LiC₅H₃O₂Br₄·2H₂O in P1, #1 was studied in ML-r2SCAN+rVV10 (remark: without LO-TO splitting), where its highest Γ-point phonon frequency equals 3294 1/cm.
Within ML-r2SCAN+rVV10, the (0001) facet of Cd₂SI₂ in P3̄m1, #164 is found to have an IP of 6.22 eV.
KYV2O7 in P21/m was studied in ML-DFT (r2SCAN), where its compression modulus equals 44.5 GPa.
amorphous Zn₀.₉₁Al₀.₀₅Si₀.₀₄O₁.₀₆ was studied in ML-r2SCAN+rVV10 (remark: a learned potential made the glass), where its tensile modulus equals 88 GPa.